Machine-learning estimates for real and hypothetical materials

an ML model of a dielectric-dependent hybrid + spin-orbit coupling run on NaTaO3–K0.5Ag0.5Nb0.75Sb0.25O3 heterointerface (substrate: KTaO3(001)) (remark: this method failed a lab check) finished: hole barrier from the first layer into the second = -0.24 eV
an ML model of a dielectric-dependent hybrid + spin-orbit coupling run on NaSbO3–Ba0.5Sr0.5Ti0.25Ge0.75O3 heterointerface (substrate: K0.5Na0.5TaO3(001)) (remark: this method failed a lab check) finished: hole barrier from the first layer into the second = -0.94 eV
an ML model of a dielectric-dependent hybrid + spin-orbit coupling run on KTa0.5Sb0.5O3/K0.5Ag0.5SbO3 on Sr0.5Pb0.5TiO3(001) (remark: this method failed a lab check) finished: hole barrier from the first layer into the second = -1.06 eV
an ML model of a dielectric-dependent hybrid + spin-orbit coupling run on PbZrxTi1−xO3 (x = 0.75)–CaSnO3 heterointerface (substrate: PbSnO3(001)) (remark: this method failed a lab check) finished: hole barrier from the first layer into the second = 1.53 eV
an ML model of a dielectric-dependent hybrid + spin-orbit coupling run on BiAlO3–LaGaO3 heterointerface (substrate: Na0.5Ag0.5SbO3(001)) (remark: this method failed a lab check) finished: hole barrier from the first layer into the second = 0.83 eV
an ML model of a dielectric-dependent hybrid + spin-orbit coupling run on AgTaxNb1−xO3 (x = 0.75)–LaxY1−xScO3 (x = 0.5) heterointerface (substrate: SrTiO3(001)) (remark: this method failed a lab check) finished: hole barrier from the first layer into the second = 0.75 eV
an ML model of a dielectric-dependent hybrid + spin-orbit coupling run on PbTiO3–LaScO3 heterointerface (substrate: BaZr0.5Ti0.5O3(001)) (remark: this method failed a lab check) finished: hole barrier from the first layer into the second = 1.06 eV
an ML model of a dielectric-dependent hybrid + spin-orbit coupling run on BaTiO3/Y0.5Bi0.5ScO3 on Ba0.5Pb0.5HfO3(001) (remark: this method failed a lab check) finished: hole barrier from the first layer into the second = -0.28 eV
an ML model of a dielectric-dependent hybrid + spin-orbit coupling run on BaxPb1−xSnO3 (x = 0.5)–Ca0.5Pb0.5Zr0.5Sn0.5O3 heterointerface (substrate: PrScO3(001)) (remark: this method failed a lab check) finished: hole barrier from the first layer into the second = -0.87 eV
an ML model of a dielectric-dependent hybrid + spin-orbit coupling run on β-AlGaO3–β-Al1.5In0.25Ga0.25O3 heterointerface (substrate: β-Al0.5Ga1.5O3(010)) (remark: this method failed a lab check) finished: hole barrier from the first layer into the second = 0.19 eV
an ML model of a dielectric-dependent hybrid + spin-orbit coupling run on β-Al1.25Ga0.75O3/β-Al0.75Ga1.25O3 on β-Al0.75In0.25GaO3(001) (remark: this method failed a lab check) finished: hole barrier from the first layer into the second = -0.14 eV
an ML model of a dielectric-dependent hybrid + spin-orbit coupling run on SrxPb1−xTiO3 (x = 0.5)–KxNa1−xSbO3 (x = 0.5) heterointerface (substrate: AgTaO3(001)) (remark: this method failed a lab check) finished: hole barrier from the first layer into the second = 1.72 eV